compound & symmetry & system & theory & remark & result \\
\hline
Cu₆Ir₆La & Immm & - & ML-r²SCAN & - & Drude plasma frequency 3.4 eV \\
RhSmSb & Pnma & - & ML-r²SCAN & - & bulk resistivity at room temperature 58 uOhm cm \\
GaO(OH) & Pmn21 & - & ML-r²SCAN & - & ion-clamped dielectric constant (r²SCAN) 3.6 \\
Rh₄Cd₃MgTm₄O₁₆ & C2 & - & ML-r²SCAN & - & G-modulus 55 GPa \\
GdNa₂O₄ & Pbam & - & ML-r²SCAN & - & bulk modulus B_0 70 GPa \\
MgF₂ & Fm3̄m & F monovacancy, under the most favorable growth conditions for the defect & ML-r2SCAN with HSE06 band edges & further charges may be stable & formation energy ΔE_f with the Fermi level at the center of the bandgap -1.2 eV \\
In₅PdTi₄ & P4/mmm & (201)-oriented surface & ML-r²SCAN & - & surface energy γ 1.3 J/m2 \\
ZnIn2TiO6 & R3 & - & ML-r2SCAN+rVV10 & - & hole mass 3.0 m_e \\
NbBO₄ (110) grown on PbTe (110) & - & - & ML-r2SCAN+rVV10 with HSE06 band edges & - & VBO (NbBO₄ − PbTe) -3.8 eV \\
Y₂O₃ & Pnma & substitutional B impurity at the O site & ML-r2SCAN with HSE06 band edges & further charges may be stable & E(+/0) - E_VBM 3.3 eV \\
TiO₂ & C2/m & H interstitial & ML-r2SCAN with HSE06 band edges & further charges may be stable & E(+/0) - E_VBM 3.9 eV \\
tetragonal MgBa₂Si₂O₇ & - & substitutional S impurity at the Si site & ML-HSE06 & further charges may be stable & E(0/−) - E_VBM 4.3 eV \\